Properties predicted by machine learning for real and hypothetical materials (not simulated directly)

1. monoclinic Bi1 Cs1 S2 (space group P2<sub>1</sub>/c), 300 K: ML-r²SCAN+rVV10 isotopically pure lattice thermal conductivity 0.48 W/(m K)
2. monoclinic O1 Se1 Si1 (space group P2<sub>1</sub>/m), 300 K: ML-r²SCAN+rVV10 isotopically pure lattice thermal conductivity 8.5 W/(m K)
3. trigonal Ge1 O8 V2 Zn1 (space group P-3), 300 K: ML-r²SCAN isotopically pure lattice thermal conductivity 3.7 W/(m K)
4. Li3AlTe3 (space group P-1): ML-r²SCAN mean lattice thermal conductivity with one isotope of each element at 300 K by the Boltzmann equation in r2SCAN 1.20 W/(m K)
5. orthorhombic Cd3 O7 Ti2 (space group Cmc2<sub>1</sub>), 300 K: ML-r²SCAN isotopically pure lattice thermal conductivity 2.20 W/(m K)
6. rhombohedral Bi2 Ca1 Te4 (space group R-3m): ML-r²SCAN mean lattice thermal conductivity with one isotope of each element at 300 K by the Boltzmann equation in r2SCAN 1.85 W/(m K)
7. Zr3GeIrPt3O16 (space group Cc), at 300 K: ML-r²SCAN isotopically pure lattice thermal conductivity 11.5 W/(m K)
8. rhombohedral Ba2 O6 Sc2 Zn1 (space group R-3m), 300 K: ML-r²SCAN isotopically pure lattice thermal conductivity 2.55 W/(m K)
9. tetragonal Cu1 F5 Rb2 (space group P4/mmm), 300 K: ML-r²SCAN isotopically pure lattice thermal conductivity 1.13 W/(m K)
10. tetragonal Ba1 Ca1 Sn1 (space group P4/nmm), 300 K: ML-r²SCAN isotopically pure lattice thermal conductivity 1.97 W/(m K)
11. monoclinic Ba6 Mg1 O18 W3 Zn2 (space group C2/c), 300 K: ML-r²SCAN+U isotopically pure lattice thermal conductivity 2.40 W/(m K)
12. trigonal Cu3 Ho3 S3 Se2 Te1 (space group P3m1), 300 K: ML-r²SCAN+rVV10 isotopically pure lattice thermal conductivity 2.45 W/(m K)
13. orthorhombic Ge1 N8 S4 Sr1 Y2 (space group Amm2), 300 K: ML-r²SCAN isotopically pure lattice thermal conductivity 3.22 W/(m K)
14. ZnAl2As2Te (space group Pmn21): ML-r²SCAN mean lattice thermal conductivity with one isotope of each element at 300 K by the Boltzmann equation in r2SCAN 18.1 W/(m K)
15. rhombohedral Hf3 Mg2 N4 S4 Ti1 (space group R-3m), temperature: 300: ML-r²SCAN mean lattice thermal conductivity with one isotope of each element at 300 K by the Boltzmann equation in r2SCAN 9.6 W/(m K)
16. orthorhombic K1 Li1 Na1 P7 (space group Fdd2): ML-r²SCAN+rVV10 mean lattice thermal conductivity with one isotope of each element at 300 K by the Boltzmann equation in r2SCAN 0.51 W/(m K)
17. tetragonal O4 Pt1 Sn2 (space group P4<sub>2</sub>/mbc): ML-r²SCAN mean lattice thermal conductivity with one isotope of each element at 300 K by the Boltzmann equation in r2SCAN 7.8 W/(m K)
18. rhombohedral As2 Sc2 Se1 Te1 (space group R-3), 300 K: ML-r²SCAN+rVV10 isotopically pure lattice thermal conductivity 4.0 W/(m K)
19. Mg2SiO4 (space group P21/c): ML-r²SCAN mean lattice thermal conductivity with one isotope of each element at 300 K by the Boltzmann equation in r2SCAN 5.1 W/(m K)
20. orthorhombic digallium trisulfide (space group Aea2), 300 K: ML-r²SCAN isotopically pure lattice thermal conductivity 7.5 W/(m K)
21. FrKMg8As6 (space group R-3m), at 300 K: ML-r²SCAN+rVV10 isotopically pure lattice thermal conductivity 2.15 W/(m K)
22. Sc2TeO6 (space group P321), at 300 K: ML-r²SCAN isotopically pure lattice thermal conductivity 7.2 W/(m K)
23. tetragonal actinium oxychloride (space group P4/nmm), 300 K: ML-r²SCAN isotopically pure lattice thermal conductivity 5.4 W/(m K)
24. Si5Se5S6O9 (space group Pnma), at 300 K: ML-r²SCAN+U isotopically pure lattice thermal conductivity 1.29 W/(m K)